A fitted model's guesses for possibly hypothetical materials (not first-principles results).

Calculations on the (10-10) surface plane of hexagonal GeHfN2Y2 in P63/mmc with ML-r2SCAN meta-GGA yield a work function Φ of 2.79 eV. Calculations on the (100) surface plane of cubic B6Fe10Ge6Mn3 in F-43m with ML-r2SCAN meta-GGA yield a work function Φ of 4.54 eV. With ML-r2SCAN meta-GGA, we obtain for the (100) surface plane of orthorhombic plutonium iridium boride PuIrB2 in Pnma a work function Φ of 2.95 eV. Calculations on the (001) surface plane of monoclinic Bi2NP in P21 with ML-r2SCAN+rVV10 yield a work function Φ of 3.84 eV.